# Estimates from a network trained on simulations for materials that may not exist (not simulated directly)

With ML-DFT-r2SCAN, we obtain for AlCe24Sc3W2 in I4/mmm a ΔEf of 0.04 eV/atom.

Calculations on AgNaSe in P4/nmm with ML-r2SCAN+rVV10 yield a mean κ_lat at 300 K with no phonon–isotope scattering (r2SCAN phonon BTE) of 0.68 W m⁻¹ K⁻¹.

Calculations on BiGeHf2Pt3ScSn in Imm2 with ML-DFT-r2SCAN yield a compression modulus of 137 GPa.

Calculations on the (001) surface of Cs2NaTaO4 in Fddd with an ML model of the study of adsorption in HSE06 (starting from r2SCAN's structures) yield a HSE06 adsorption energy of H of 1.06 eV.